Estimates, from a fitted model

Columns: ML-estimated formation enthalpy [eV/atom]; ML-estimated Debye temperature [K]; ML-estimated Young modulus [gigapascals]; ML-estimated bulk modulus B [GPa]
MgNd$_{2}$Br$_{8}$: -2.1, 167, 31, 26.1
La2Hf1.2Zr0.8O7: -3.9, 471, 230, 163
IrB (iridium monoboride): -0.23, 310, 230, 281
AuI$_{3}$ (auric iodide): -0.06, 104, 18, 13.0
Sc$_{5}$P$_{3}$: -1.4, 459, 150, 99
MgTiPt$_{2}$: -0.8, 277, 160, 166
Dy0.1Y0.9MnO3: -3.0, 512, 190, 172
Cd$_{3}$I$_{4}$: -0.61, 118, 20, 17.0
WMo$_{2}$Cr$_{2}$Nd$_{2}$O$_{13}$: -2.6, 447, 190, 150
Er$_{2}$Rb$_{3}$I$_{9}$: -1.6, 110, 17, 12.3
Sr3Y2Sb2O11: -3.0, 493, 190, 145
SnTiB$_{2}$: -0.59, 551, 250, 151
RuZn: -0.07, 385, 210, 186
Sc$_{2}$Mo$_{3}$O$_{12}$ (scandium(III) molybdate): -2.6, 320, 51, 26.8
Sb$_{2}$OsS$_{4}$: -0.34, 208, 48, 36.3
Sr$_{3}$CO$_{5}$ (Pnma): -2.9, 364, 80, 72
KFeBr₄: -1.2, 128, 14, 12.1
Lu$_{2}$Te$_{17}$: -0.36, 149, 39, 28.1
Al4GeO4: -2.4, 568, 140, 108
Pr2Se0.3S0.7O2: -3.5, 351, 140, 108
CdSnBr$_{6}$: -1.0, 143, 23, 15.6
Fe$_{0.98}$Cr$_{1.02}$O$_{3}$: -2.0, 623, 250, 210
Rb$_{2}$SiTa$_{4}$O$_{13}$: -3.0, 392, 180, 130
Cs3Sb2P2Cl15: -1.2, 137, 13, 10.3